ML estimates for real and hypothetical materials.

* PtRh23Nb8 (110) in P4/mmm: an ML model of the study of adsorption in HSE06+D4 (starting from r2SCAN's structures) CO adsorption energy (HSE06+D4) -2.55 eV
* Ni2Fe4Sr (110) in Pnnm: ML-BEEF-vdW, on RPBE's structures E_ads(H) from BEEF-vdW -0.54 eV
* Pd12Cu3Fe4Ta3 (21-30) in P3: ML-r2SCAN meta-GGA ΔE_ads(CO) at the r²SCAN level -1.73 eV
* Sn6GeO8 (10-10) in P6_3mc: ML-r2SCAN meta-GGA adsorption energy E_ads of N at the r2SCAN level 1.84 eV
* Mg2As2S7 (110) in C2/m: ML-RPBE RPBE-calculated oxygen adsorption energy ΔE_O* 1.50 eV
* Y2CuSe4 (100) in Fd-3m: ML-RPBE RPBE-calculated hydrogen adsorption energy ΔE_H* -0.13 eV
* CuBe3Te4 (001) in P-42m: an ML model of the study of adsorption in HSE06+D4 (starting from r2SCAN's structures) E_ads(O) from HSE06+D4 0.49 eV
* V2Ca2Si (11-1) in C2/c: ML-RPBE RPBE Ead(OH) -2.16 eV
* CeGeO4 in Cmmm, (221) surface: an ML model of the study of adsorption in HSE06 (starting from r2SCAN's structures) ΔE_H* (HSE06) -1.38 eV
* Sc12In2Ga2SiC4 in I222, (101) surface: an ML model of the study of adsorption in HSE06+D4 (starting from r2SCAN+rVV10's structures) CO adsorption energy (HSE06+D4) -2.70 eV
* ReLaN3 (10-10) in R-3c: an ML model of the study of adsorption in HSE06+D4 (starting from r2SCAN's structures) E_ads(S) from HSE06+D4 -1.77 eV
* BaCaIrGa in R3m, (11-20) surface: ML-RPBE RPBE-calculated carbon adsorption energy ΔE_C* 2.61 eV
* MgGd3O (11-22) in P6/mmm: an ML model of the study of adsorption in HSE06+D4 (starting from r2SCAN's structures) E_ads(H) from HSE06+D4 -1.12 eV
* Al2Zn3La3 (010) in Cmcm: ML-RPBE RPBE-calculated carbon adsorption energy ΔE_C* 1.84 eV
* NbMnNi4 in F-43m, (111) surface: ML-RPBE RPBE-calculated oxygen adsorption energy ΔE_O* -0.90 eV
* Re2MgN4 (010) in Pnnm: ML-r2SCAN meta-GGA ΔE_ads(OH) at the r²SCAN level -1.26 eV